# Predictions of a model fitted to DFT for real and hypothetical materials

With ML-r2SCAN+U+rVV10, we obtain for the Na3Mn3Ag3Br8F4(010) surface (Cmc21) (from the bulk band edges) an ionization potential of 6.3 eV.
Calculations on Os5Au3 (Pbam) with ML-r2SCAN meta-GGA yield a resistivity at 300 K of 26 μΩ cm.
With ML-r2SCAN and r2SCAN+rVV10, we obtain for CdGa2SiAs4 (I-4) an electronic permittivity of 12.
With ML-r2SCAN+rVV10, we obtain for a neutral S vacancy defect (Vac_{S}) in Sr5As2S2 (P-4m2) (μ_S at the S-rich limit) a formation energy of 5.3 eV.
With ML-r2SCAN meta-GGA, we obtain for Mn4Nb2VRhW2 (P-3m1) a plasma frequency of 2.5 eV.
With ML-r2SCAN with hybrid band edges, we obtain for a film of GeAs0.19O1.71 on GaN (remark: a learned potential made the glass; this method failed a lab check) an electron barrier of 1.0 eV.
With ML-r2SCAN meta-GGA, we obtain for the (101) surface of HfOs2Mo (Immm) a surface energy of 2.7 J/m2.
With an ML model of the study of a defect (r2SCAN, against HSE06's band edges), we obtain for a Li-for-Mg substitution (Li_{Mg}) in MgSnAs2 (I-4m2) (remark: further charges may be stable) a defect's formation energy in mid-gap, under the growth that favours it of 0.8 eV.
Calculations on a-B0.38Si0.37Zn0.25Ox with ML-r2SCAN+rVV10 (remark: a learned potential made the glass) yield a density of 2.7 g/cm³.
With ML-r2SCAN meta-GGA, we obtain for Ni and Ge on each other's sites in Y2Ni3Ge5 (Ibam) (charge: 0) an energy to exchange two nearby atoms of 1.2 eV.
Calculations on BaSi2S5 (Fd-3m) with ML-r2SCAN meta-GGA yield a shear modulus of 16 GPa.
Calculations on the Co2Ta9Se6(10-10) surface (P-62m) with ML-RPBE yield an adsorption energy of H by RPBE of -0.8 eV.